# ML estimates

Formula & Symmetry & Case & Functional & Remark & Result \\
\hline
ZnTe (001)–Ta$_{2}$Se interface & - & - & ML-r2SCAN & - & interfacial energy γ 0.18 J m⁻² \\
ML ZrSe$_{3}$ in contact with PtTe & - & - & ML-r2SCAN+rVV10 with HSE06 band edges & this method failed a lab check & Schottky barrier to the conduction band 0.42 eV \\
P in Ni at 550 K & - & - & ML-r2SCAN & - & grain boundary segregation free energy -1.05 eV \\
ordered Ge$_{0.3}$Sn$_{0.7}$O$_{2}$ & Cmmm & - & ML-r2SCAN & - & mean κ$_{lat}$ at 300 K with no phonon–isotope scattering (r2SCAN phonon BTE) 23.3 W/(m K) \\
a-Te$_{0.37}$Ge$_{0.26}$S$_{0.22}$Al$_{0.09}$Ga$_{0.06}$ & - & - & an ML model of a learned potential & - & density 4.54 g/cm³ \\
Cd$_{3}$Ca$_{8}$Sr$_{4}$Se$_{15}$ & R-3 & $\mathrm{Se_{Ca}}$, in the growth that favours it most & ML-r2SCAN+rVV10 with HSE06 band edges & further charges may be stable & formation energy for E$_{F}$ in the middle of the band gap 1.52 eV \\
B3O3N & Pmc21 & neutral O vacancy, O-rich & ML-r2SCAN & - & E$_{form}$ 6.88 eV \\
CuYSe$_{2}$ & P3m1 & - & ML-r2SCAN+rVV10 & - & CBM effective mass 0.71 mₑ \\
Sn$_{2}$Pd$_{8}$Zr & C2/m & - & ML-r2SCAN & - & formation energy from the elements -0.55 eV per atom \\
Fm-3m KCl(100) on I4/mcm SrS2(001) & - & - & ML-r2SCAN+rVV10 with HSE06 band edges & - & VBO (film − the substrate) -1.28 eV \\
a-Te$_{0.58}$Ge$_{0.22}$As$_{0.11}$Se$_{0.09}$ & - & - & ML-r2SCAN & a learned potential made the glass & ε(0) 22.2 \\
SrBaSiO$_{4}$ & P2$_{1}$/m & - & ML-HSE06 with spin-orbit coupling & - & estimated bandgap 6.15 eV \\
β-(In$_{0.125}$Ga$_{0.875}$)$_{2}$O$_{3}$/β-(Al$_{0.75}$In$_{0.25}$)$_{2}$O$_{3}$ heterojunction, coherently strained to (−201)-oriented β-In$_{0.25}$Ga$_{1.75}$O$_{3}$ & - & - & an ML model of a dielectric-dependent hybrid + spin-orbit coupling & this method failed a lab check & CBO (second layer − the first layer) 1.04 eV \\
a-Te$_{0.66}$As$_{0.19}$Ge$_{0.08}$Si$_{0.07}$ & - & - & ML-r2SCAN+D3 & a learned potential made the glass & energy of formation 0.08 eV per atom \\
film of crystalline AgCu on Al$_{2}$O$_{3}$ & - & - & ML-r2SCAN & a learned potential made the glass & unrelaxed W$_{ad}$ 0.61 J m⁻² \\
Ni$_{4}$CaC & Cmcm & - & ML-r2SCAN & - & estimated bandgap 0.00 eV \\
CdZnTe$_{2}$ (110)–HfAl$_{3}$ interface & - & - & ML-r2SCAN with HSE06 band edges & this method failed a lab check & Schottky barrier to the conduction band 0.51 eV \\
InPu$_{2}$O$_{2}$(001) surface & I4/mmm & - & ML-r2SCAN & - & E$_{vac}$ − E$_{F}$ 3.99 eV \\
a-Pb$_{0.89}$Ta$_{0.11}$O$_{x}$ & - & - & ML-r2SCAN+rVV10 & a learned potential made the glass & density 8.13 g/cm³ \\
Al$_{24}$Ge$_{5}$CO$_{48}$(001) surface & P2/m & - & ML-r2SCAN & - & valence band maximum below the vacuum level 7.34 eV \\
CdY$_{2}$S$_{4}$(116) surface & I-4m2 & from the bulk band edges & ML-HSE06 & - & valence band maximum below the vacuum level 6.13 eV \\
Pt(111) on Ta-ended TaN(10−11) (tungsten carbide structure) & - & - & ML-r2SCAN+rVV10 & this method failed a lab check & W$_{sep}$ 5.44 J m⁻² \\
HfSrN$_{2}$ & P4/nmm & - & ML-HSEsol & without LO-TO splitting & ω$_{max}$(Γ) 782 cm-1 \\
Ga$_{2}$Ba$_{3}$As$_{4}$ & C2/c & - & ML-HSE06 with spin-orbit coupling where it matters, averaged at 300 K, over all directions & - & average effective mass of holes with the HSE06 hybrid functional 0.38 mₑ \\
C$_{14}$H$_{17}$NO$_{2}$ & P2$_{1}$ & at 300 K & ML-r2SCAN+rVV10 & - & isotopically pure lattice thermal conductivity 1.50 W/(m K) \\
GaAuAgAs$_{3}$ & P2$_{1}$/m & - & ML-HSE06 & - & estimated bandgap 0.00 eV \\
a-Ta$_{0.5}$Si$_{0.4}$Hf$_{0.1}$O$_{2.25}$ & - & - & ML-r2SCAN & a learned potential made the glass & ε(0) 10.2 \\
β-AlIn0.25Ga0.75O3/β-Al0.75In0.5Ga0.75O3 on β-Al0.75Ga1.25O3(001) & - & - & an ML model of a dielectric-dependent hybrid + spin-orbit coupling & this method failed a lab check & VBO (first layer − the second layer) -0.30 eV \\
LaV6N6 & P6/mmm & - & ML-r2SCAN & - & compression modulus 247 GPa \\
Pb2Ta2O7 & Cmmm & - & ML-r2SCAN+rVV10 & - & shear modulus 73 GPa \\
CaBr$_{2}$·6H$_{2}$O & P321 & $\mathrm{Tm_{Ca}}$ & ML-r2SCAN+rVV10 with HSE06 band edges & further charges may be stable; 4f levels left out & charge-state transition level (0/1+) referenced to the VBM 5.37 eV \\
Mg$_{5}$SrSb$_{4}$ & P-3m1 & at 300 K & ML-r2SCAN+rVV10 & - & isotopically pure lattice thermal conductivity 1.56 W/(m K) \\